- Th<sub>3</sub>Pd<sub>4</sub> (#148), (2-1-13) surface: ML-r²SCAN specific surface energy 1.28 J/m^2
- Ta<sub>2</sub>Cr<sub>5</sub>SnGe<sub>4</sub> (#156): ML-r²SCAN ΔE<sub>f</sub> -0.04 eV/atom
- BaSr<sub>2</sub>Bi<sub>2</sub> (#164): ML-r²SCAN+rVV10 hole eff. mass 0.78 m_e
- BaZnSi (P63/mmc), (11-24) surface: ML-r²SCAN electron work function 2.93 eV
- Y<sub>2</sub>Sc<sub>5</sub>Tl<sub>3</sub>C<sub>10</sub>O<sub>30</sub> (#14), (10-2) surface: ML-r²SCAN ionization energy 6.51 eV
- ZnSiAs<sub>2</sub> (#122): ML-r²SCAN ΔE<sub>f</sub> -0.26 eV/atom
- Li solute in Mo at 900 K: ML-r²SCAN grain-boundary segregation free energy ΔG<sub>seg</sub> -0.56 eV
- RbSb(AsO<sub>4</sub>)<sub>2</sub> (#147): ML-r²SCAN compression modulus 29.1 GPa
- junction between AlAsSb (Sb content 87.5%) and In<sub>0.25</sub>Al<sub>0.3125</sub>Ga<sub>0.4375</sub>As<sub>0.75</sub>P<sub>0.25</sub>, strained to InP (001): ML-HSE06+SOC (remark: this method failed a lab check) valence band offset ΔE<sub>v</sub> (positive if lower in In<sub>0.25</sub>Al<sub>0.3125</sub>Ga<sub>0.4375</sub>As<sub>0.75</sub>P<sub>0.25</sub>) 0.47 eV
- TiHAs (#156): ML-r²SCAN+rVV10 estimated energy band gap 0.00 eV
- VNi<sub>2</sub>Te<sub>2</sub> (2L): ML-r²SCAN+rVV10 (remark: this method failed a lab check) work of separation 0.381 J/m^2
- amorphous Ge<sub>35</sub>Si<sub>9</sub>Se<sub>56</sub>: an ML model of a learned potential density ρ 4.26 g/cm3
- Ni<sub>3</sub>Ga/SiO<sub>2</sub> gate stack: ML-r²SCAN (remark: a learned potential made the glass; this method failed a lab check) effective gate work function φ<sub>m</sub>,eff 4.34 eV
- La<sub>5</sub>SbTe<sub>4</sub> (#139), (114) surface: ML-r²SCAN+rVV10 specific surface energy 0.64 J/m^2
- Fe<sub>2</sub>RhIr (#65), neutral point defect Vac<sub>Fe</sub>, Fe-rich: ML-r²SCAN ΔE<sub>f</sub> 1.88 eV
- Be<sub>4</sub>GeO<sub>5</sub> (#144): ML-r²SCAN+U G-modulus 111 GPa
- crystalline Ir<sub>3</sub>Ni/HfO<sub>2</sub> gate stack, with 2 O/nm² at the interface: ML-r²SCAN (remark: a learned potential made the glass; this method failed a lab check) effective gate work function φ<sub>m</sub>,eff 5.21 eV
- junction between GaAs and In<sub>0.5</sub>Al<sub>0.1875</sub>Ga<sub>0.3125</sub>As, strained to InP (001): ML-HSE06+SOC (remark: this method failed a lab check) valence band offset ΔE<sub>v</sub> (positive if lower in In<sub>0.5</sub>Al<sub>0.1875</sub>Ga<sub>0.3125</sub>As) 0.27 eV
- BaMoO<sub>4</sub> (#88), point defect Mo<sub>Ba</sub>, in the growth that favours it most: ML-r²SCAN with HSE06 band edges (remark: further charges may be stable) energy of defect formation with the Fermi level at the gap centre 2.07 eV
- CdEu<sub>2</sub>Te<sub>4</sub> (#91): ML-r²SCAN+rVV10 compression modulus 37.5 GPa
- junction between PbHf<sub>0.25</sub>Ge<sub>0.75</sub>O<sub>3</sub> and PbTiO<sub>3</sub>, strained to LSAT (001): an ML model of a dielectric-dependent hybrid+SOC (remark: this method failed a lab check) valence band offset ΔE<sub>v</sub> (positive if lower in PbTiO<sub>3</sub>) -0.43 eV
- F-43m GaAs (110) with a P4/nmm PrSF (001) overlayer: ML-r²SCAN+rVV10 with HSE06 band edges (remark: 4f levels left out) valence band offset ΔE<sub>v</sub> (positive if lower in GaAs) -2.07 eV
- PaDy3O6 (R3): ML-r²SCAN, with HSE06's ε∞ static ε<sub>r</sub> 18.4
- CaLaMgZn<sub>6</sub>Cu<sub>4</sub>Ag<sub>3</sub> (#119): ML-r²SCAN compression modulus 84 GPa